* potassium niobate/SrxPb1−xTiO3 (x = 0.5) heterojunction grown on LaScO3(001): an ML model of a dielectric-dependent hybrid + SOC (remark: this method failed a lab check) conduction-band edge of Sr0.5Pb0.5TiO3 above that of KNbO3 0.49 eV
* amorphous Al2O3–MgO–SiO2 (31.6 mol% Al2O3, 59.2 mol% MgO, 9.2 mol% SiO2): ML-r2SCAN (remark: a learned potential made the glass) energy of formation (E_form) -2.99 eV per atom